* Lu$_{2}$PdGe$_{2}$ [C2/m, monoclinic]: ML-r2SCAN compression modulus 106 GPa
* Li$_{2}$Al$_{2}$Ge$_{3}$O$_{10}$·3H$_{2}$O [Cc, monoclinic]: ML-HSE06 predicted band gap 5.89 eV
* amorphous Cu52La38P10: ML-r2SCAN (remark: a learned potential made the glass) formation energy E$_{f}$ -0.35 eV per atom
* AgReO4 [Pmc21]: ML-r2SCANh (remark: without LO-TO splitting) top zone-centre optical mode 1021 1/cm
* hexagonal SrAg$_{5}$ (0001) with a L12 VIr$_{3}$ (110) overlayer: ML-r2SCAN+rVV10 (remark: this method failed a lab check) W$_{sep}$ 3.02 J m-2
* Nb$_{2}$SiTe$_{4}$ [P-4n2, tetragonal]: ML-r2SCAN modulus of rigidity (G) 22.5 GPa
* Zn$_{3}$Ga$_{7}$Co$_{13}$O$_{30}$ [I4/mmm, tetragonal]: ML-r2SCAN+U and HSE06 low-frequency dielectric constant 9.8
* ScGaTe$_{3}$ [P4$_{2}$/m, tetragonal]: ML-DD-RSH-CAM with spin-orbit coupling predicted band gap 1.02 eV
* amorphous In60Nb20Sn16Hf4 oxide: ML-r2SCAN+rVV10 (remark: a learned potential made the glass) ρ 6.51 g/cc
* TlAg$_{2}$SbS$_{4}$ [Ama2, orthorhombic], temperature: 300: ML-r2SCAN κ$_{L}$ (avg., isotopically pure, 300 K, r2SCAN-BTE) 0.302 W/m·K
* GaGe2AsTe6 [R3], (3-1-21) surface, from the bulk band edges: ML-HSE06 ionization energy 5.27 eV
* ZnSnTeO$_{6}$ [P4$_{2}$nm, tetragonal]: ML-r2SCAN effective mass of a hole (m*$_{h}$) 2.17 m₀
* Ba$_{4}$Sr$_{2}$TiPdO$_{12}$ [Pm, monoclinic]: ML-r2SCAN compression modulus 92 GPa
* HfO$_{2}$/crystalline Pd interface: ML-r2SCAN (remark: a learned potential made the glass; this method failed a lab check) WF_eff 5.17 eV
* SrNaVO4 [P21/m], (100) surface, from the bulk band edges: ML-r2SCAN ionization energy 5.88 eV
* RaTh4Zn3Sn6O22 [P1]: ML-r2SCAN modulus of rigidity (G) 60 GPa
* Sr$_{6}$CaZr(BO$_{3}$)$_{6}$ [R-3, rhombohedral], N atom occupying an O lattice site (N$_{O}$): ML-HSE06 (remark: further charges may be stable) charge-state transition level (0/-1) referenced to the VBM 2.22 eV
* LiSrNpO5 [C2/c], Ni on Li's site: ML-HSE06 (remark: further charges may be stable) charge-state transition level (+1/0) referenced to the VBM 2.26 eV
* ZnV$_{2}$O$_{6}$ [C2/m, monoclinic], native O interstitial (O$_{i}$), under the most favorable growth conditions for the defect: ML-r2SCAN with HSE06 band edges (remark: further charges may be stable) defect formation energy at mid-gap 2.63 eV
* KNb5O8 [P4/m]: ML-HSE06 predicted band gap 0.00 eV
* a-SiLaO$_{x}$N$_{y}$ (Si:La = 55:45, O:N = 73:27): ML-r2SCAN (remark: a learned potential made the glass) dielectric constant κ (static) 15.5
* TaSi$_{2}$ (0001) with a Ce (001) overlayer: ML-r2SCAN+rVV10 (remark: this method failed a lab check) W$_{sep}$ 3.25 J m-2
* Sr$_{0.5}$Pb$_{0.5}$Zr$_{0.75}$Ti$_{0.25}$O$_{3}$–CaHfO$_{3}$ heterointerface, pseudomorphic on KTaO$_{3}$(001): an ML model of a dielectric-dependent hybrid + spin-orbit coupling (remark: this method failed a lab check) valence band offset (Sr$_{0.5}$Pb$_{0.5}$Zr$_{0.75}$Ti$_{0.25}$O$_{3}$ relative to CaHfO$_{3}$) 1.34 eV
* MgCo2Hf9F6 [Pmm2]: ML-r2SCAN predicted band gap 0.00 eV
* Ca8Lu4MnRu [Cmmm]: ML-r2SCAN compression modulus 26.7 GPa
* W, Ni in dilute solid solution: ML-r2SCAN ΔH$_{sol}$ (elemental solute reference) 1.28 eV
* K$_{3}$Tl$_{3}$MnBr$_{8}$ (10-17) [R-3m, rhombohedral]: ML-r2SCAN+U+rVV10 ionization energy 5.78 eV
* U$_{3}$Au$_{3}$Sb$_{4}$ [I-43d, cubic], gold–antimony anti-site defect pair, charge: 0: ML-r2SCAN+rVV10 antisite pair formation energy (nearby sites) 2.64 eV
* Re$_{8}$GePC$_{2}$Se$_{4}$ [P1, triclinic]: ML-r2SCAN plasma frequency ω$_{p}$ 1.46 eV
* β-Al$_{x}$In$_{1-x}$GaO$_{3}$ (x = 0.5)–β-(In$_{x}$Ga$_{1-x}$)$_{2}$O$_{3}$ (x = 0.125) heterointerface, pseudomorphic on β-Al$_{0.25}$In$_{0.25}$Ga$_{1.5}$O$_{3}$(010): an ML model of a dielectric-dependent hybrid + spin-orbit coupling (remark: this method failed a lab check) conduction band offset (β-In$_{0.25}$Ga$_{1.75}$O$_{3}$ relative to β-Al$_{0.5}$In$_{0.5}$GaO$_{3}$) -0.14 eV
* V3In4Ni3Te10Pt4 [Cmcm], (010) surface: ML-r2SCAN+rVV10 work function Φ 4.67 eV
* a-SnSiO$_{x}$N$_{y}$ (Sn:Si = 81:19, O:N = 83:17): an ML model of a learned potential ρ 4.70 g/cc